Formula & Space group & Theory & Predicted energy band gap [eV] \\
\hline
Sr4BiO7 & P21 & ML-HSE06 hybrid DFT & 2.30 \\